Estimates, from a fitted model

For each compound: ML-estimated band gap [eV]; ML-estimated maximum zone-centre phonon frequency [cm-1]; ML-estimated formation enthalpy [eV/atom]; ML-estimated volume per atom [Å³ per atom]
Fe₂Ir₃Se₈ 0.46 253 -0.39 18.87
Ag0.8Na0.2RhO2 1.52 612 -0.78 12.23
TlSn₂Br₄.₉Cl₀.₁ [I4/mcm] 3.00 175 -0.88 31.5
Na₅P(S₂Cl)₂ 3.62 572 -1.34 22.5
SnZr₀.₂Ti₀.₈Se₃ 0.69 291 -0.93 24.3
YH2O2F 6.72 2641 -2.69 9.82
PbTi₀.₆₇Sn₀.₃₃O₃ 3.53 762 -2.22 13.13
LiCsTe 3.06 298 -1.23 35.3